Learned estimates of DFT results for known or invented materials (not calculations)

* P42/mnm GeO2(101) on a Fd-3m ZrMo2(111) substrate, fit 3: ML-r2SCAN+rVV10 (remark: this method failed a lab check) work of separation 4.7 J/m²